Neural-network predictions for materials that may not exist (not first-principles results)

## In0.875Al0.125As/InAs0.8125Sb0.1875 on InP(001)
ML-HSE06 with spin–orbit coupling results
remark: this method failed a lab check
conduction band offset (InAs0.8125Sb0.1875 relative to In0.875Al0.125As): -0.14 eV

## Ba4AsPBr2 (P2/m)
ML-r²SCAN+rVV10 results
me*: 0.47 m_0